compound, space group, theory, result
CaCuSi2, P-62m, ML-r2SCAN, states at Fermi level with spin-orbit coupling 0.226 per eV per atom
C₂H₁₂GaN₂O₁₁P₃, "Cc, No. 9", ML-r2SCAN with spin–orbit coupling, r2SCAN gap with the coupling 5.85 eV